# Learned estimates of DFT results (not calculations)

Calculations on rhombohedral Sc2BiSe in R3m, rhombohedral with ML-r²SCAN+rVV10 yield a DOS at EF with SOC of 0.60 per eV per atom.
Calculations on triclinic Lu3CuO6 in P-1, triclinic with ML-r2SCAN yield a hole polaron binding energy of 161 meV.
With ML-r2SCAN, we obtain for monoclinic K2PbHgO4 in P2/m, monoclinic a splitting between the lowest and second-lowest conduction bands of 3.1 eV.
With ML-r2SCAN, we obtain for orthorhombic SrBaGa4O8 in Imm2, orthorhombic a maximum longitudinal g coefficient of 116 mV m/N.
With ML-r2SCAN, we obtain for rhombohedral LaCa2Hf9 in R-3m, rhombohedral a −Re(ε)/Im(ε) at a wavelength of 633 nm of 0.1.
With ML-r²SCAN shifted to the HSE06 gap, we obtain for triclinic Ca6In2O11 in P1, triclinic a reciprocal dispersive power of 36.
With ML-r2SCAN, we obtain for orthorhombic Ti3Hg in Cmcm, orthorhombic a −Re(ε)/Im(ε) at a wavelength of 633 nm of 0.1.
Calculations on trigonal Ag6Mo2O7ClI3 in P-3, trigonal with ML-r2SCAN yield a phonon cutoff frequency of 880 cm⁻¹.
Calculations on Gd3Ti2CuAg4W2O18 in R3 with ML-r²SCAN shifted to the HSE06 gap yield a n(589 nm) of 2.6.
With ML-r²SCAN+rVV10 shifted to the HSE06 gap, we obtain for tetragonal Zn3SnGe3Te8 in P4/nnc, tetragonal a limiting efficiency of a 0.5-micrometre-thick solar cell based on the direct absorption spectrum of 16 %.
With ML-r2SCAN, we obtain for Zn2SiPW2 in Pm a g(EF) of 0.34 per eV per atom.
With ML-r²SCAN+U shifted to the HSE06 gap, we obtain for CaFe3Se5 in Cmcm a limiting efficiency of a 0.5-micrometre-thick solar cell based on the direct absorption spectrum of 26 %.
With ML-r2SCAN, we obtain for cubic K3Zr3Sn4O3 in Fd-3m, cubic a L* of 71.
With ML-r²SCAN+rVV10, we obtain for K(110) on TiSi2(001) (C49 structure) (remark: this method failed a lab check) a wetting angle θ of 0 °.
With ML-r2SCAN, we obtain for monoclinic BiSeO4 in C2, monoclinic a h⁺ polaron eff. mass of 6 mₑ.
Calculations on monoclinic Sb4Ti3O12 in Pc, monoclinic with ML-r2SCAN yield a longitudinal e_max of 4.2 C m⁻².